Estimates for ideal, clean interfaces

At the ML-predicted r²SCAN+rVV10 level, trigonal SrMg2N2(10-11)/tetragonal silver indium selenide (110) shows a work of separation of 0.7 J/m².
According to ML-predicted r²SCAN+rVV10, cubic trimolybdenum silicide (110)/orthorhombic silver sulfate (011) (remark: this method failed a lab check: work of separation) has a work of separation of 2.6 J/m².
At the ML-predicted r²SCAN+rVV10 level, cubic lanthanum tristannide (100)/hexagonal tantalum disilicide (10-10) shows a work of separation of 2.2 J/m².
At the ML-predicted r²SCAN+rVV10 level, cubic barium oxide (100)/cubic ScPdSb(100) shows a work of separation of 0.9 J/m².